Surrogate-model predictions

Compound	Symmetry	System	Method	Remark	Transition level above valence band (0/-1) [eV]
monoclinic HfO2	P21/c	complex of B on the Hf sublattice and an extra Na atom between lattice sites at nearest-neighbour separation	ML-HSE06	shallow levels aren't counted	4.87